1. tetragonal BiCuSrSb [P4/nmm, No. 129]: ML-r2SCAN+rVV10 DOS(E_F) (with SOC) 0.48 per eV per atom
2. SrSc9Co2Ni8Sn2 [Amm2]: ML-DFT (r2SCAN) average interband contribution to Im(ε) in the 800–2500 nm range 38
3. orthorhombic AlCu₂Sn₆ [Immm, No. 71]: ML-r2SCAN+rVV10 volume magnetization μ_0M 0.01 T
4. YCo2RuB2 [Cmmm]: ML-DFT (r2SCAN) spin polarization ratio at the Fermi energy (absolute value) 0 %
5. triclinic cupric perrhenate [P1̄, No. 2]: ML-r2SCAN+rVV10 shifted to the HSE06 gap refractive index at a wavelength of 589 nm 2.0
6. CaMgGaAg3F13 [P212121]: ML-DFT (r2SCAN) m_e* along c 18 m_0
7. monoclinic RuCuSr₂O₆ [P2₁/m, No. 11], at T = 300 K: ML-r2SCAN+U thermal diffusivity α (lattice only) 1.0 mm²/s
8. cubic manganese fluosilicate [Fm3̄m, No. 225]: ML-r2SCAN+U E(next same-spin CB) − E(lowest CB) 1.0 eV